Surrogate-model predictions

[ML-r²SCAN+rVV10] Fm3̄m Fe₃Al(110)/P6₃/mmc AuSn(101̄1): W_sep = 2.6 J/m2
[ML-r²SCAN+rVV10] P6₃/mmc ZrNi₃(0001)/P4/nmm BiOCl(001) (remark: this method failed a lab check: work of separation): W_sep = 0.79 J/m2
[ML-r²SCAN+rVV10] I4/mcm W5Si3(100) on P42/mcm AgTaF6(001) (remark: this method failed a lab check: work of separation): W_sep = 1.65 J/m2
[ML-r²SCAN+rVV10] P6₃/mcm Hf₅Si₃(101̄0)/Fd3̄m Si(100) (remark: this method failed a lab check: work of separation): W_sep = 3.3 J/m2